Surrogate-model predictions for known or invented materials (not first-principles results):

Calculations on AgHg(OCN)$_3$ (P2) with ML-r²SCAN + spin-orbit coupling yield a linear spin-splitting coefficient of the conduction band of 0.0650 eV Å.
With ML-r²SCAN+U, we obtain for KSrFeO$_3$ (Cmce) a vibrational contribution to the free energy at 50 K of 50.1 meV/atom.